## ZnO (0001)B (P6_3mc) contacted by SrPd2 (110) (Fd-3m), fit 2
ML-r2SCAN+rVV10 with HSE06 band edges results
remark: this method failed a lab check
n-SBH: -0.04 eV

## Fm-3m Pd(111) on R3m Ga3PO7(11-20), fit 2
ML-r2SCAN+rVV10 with HSE06 band edges results
remark: this method failed a lab check
n-SBH: 2.43 eV

## SrGa2Te4 (010) (Cccm) contacted by CoGe (001) (C2/m)
ML-r2SCAN+rVV10 with HSE06 band edges results
remark: this method failed a lab check
n-SBH: -0.06 eV

## CuInS2 (110) (I-42d) contacted by ZrSi2 (010) (Cmcm)
ML-r2SCAN+rVV10 with HSE06 band edges results
remark: this method failed a lab check
n-SBH: 0.18 eV

## Pm-3n V3Ge(111) on P-3c1 Zn4V2O9(0001)
ML-r2SCAN+rVV10 with HSE06 band edges results
remark: this method failed a lab check
n-SBH: 0.28 eV

## SrHfO3 (010) (Pnma) contacted by SrRuO3 (010) (Pnma)
ML-r2SCAN+rVV10 with HSE06 band edges results
remark: this method failed a lab check
n-SBH: 2.90 eV

## Im-3m Mo(100) on Pnma SrCaSn(100), fit 3
ML-r2SCAN+rVV10 with HSE06 band edges results
remark: this method failed a lab check
n-SBH: 0.07 eV

## I4/mmm TiH2(112) on I4/mmm Ba2HfS4(001)
ML-r2SCAN+rVV10 with HSE06 band edges results
remark: this method failed a lab check
n-SBH: -0.73 eV